Crystal; Space group; Method; Energy of formation [eV/atom]
Cs3Y2ScS6; C2/m; ML-r2SCAN+rVV10; -2.12